Approximate values: calculated results with some random noise added.

The approximate DFT-r2SCAN prediction for the unrelaxed work of separation of a largely disordered LuV electrode on amorphous ZrO2, with 4.5 interfacial O atoms per nm² (remark: a learned potential made the glass) is 4.2 J/m².
The approximate DFT-r2SCAN functional places the unrelaxed work of separation for a crystalline NbTiN2 electrode on amorphous HfSiO4, with 7 interfacial O atoms per nm² (remark: a learned potential made the glass) at about 2.76 J/m².
Estimated unrelaxed work of separation for crystalline Pt3Ti on amorphous Al2O3 with 7 O/nm² between them (remark: a learned potential made the glass) (approximate DFT-r2SCAN): 2.8 J/m².
Here the unrelaxed work of separation for the ML PdSe2/Pt(100) interface (remark: the sheet didn't stay whole) is given by approximate r2SCAN+rVV10 as 2.6 J/m².
Note on monolayer GeS on In(101): unrelaxed work of separation with approximate r2SCAN+rVV10 is about 1.00 J/m².
Note on the ML WSSe (S side down)/Os(0001) interface: unrelaxed work of separation with approximate r2SCAN+rVV10 is 1.41 J/m².
Approximate DFT-r2SCAN predicts the unrelaxed work of separation for a Bi3Co electrode on amorphous HfO2 (remark: a learned potential made the glass) to be about 0.90 J/m².
For a system consisting of monolayer ZrS2 on Cr(100) (remark: the sheet didn't stay whole), the approximate r2SCAN+rVV10 unrelaxed work of separation is about 3.8 J/m².
